Estimates, from a fitted model

Zn₃Fe₂O₆ has an ML-estimated static dielectric constant ε(0) of approximately 12.7.

Zn₂VHO₅ [P2₁/c, #14] has an ML-estimated highest phonon frequency of approximately 1821 cm-1.

SrMg₂As₂ has an ML-estimated bandgap of approximately 0.79 eV.

Sn₀.₈In₀.₂Te has an ML-estimated Debye temperature of approximately 163 K.

FMnO₂Sb has an ML-estimated bandgap of approximately 3.44 eV.

NaTaBr6 has an ML-estimated bandgap of approximately 2.42 eV.

CuIn₀.₉₇Zn₀.₀₃Te₂ has an ML-estimated bandgap of approximately 0.92 eV.

In3BiTe6 has an ML-estimated static dielectric constant ε(0) of approximately 52.

Ta0.33Fe0.0837Co0.2513Si0.335 has an ML-estimated Young's modulus of approximately 289 GPa.

Ta₂Al₃Te₆Br₃Cl₆ has an ML-estimated Debye temperature of approximately 154 K.

ScNiP has an ML-estimated electrical resistivity of approximately 97 μΩ·cm.

CaSm2O4 has an ML-estimated volume per atom of approximately 14.68 Å³.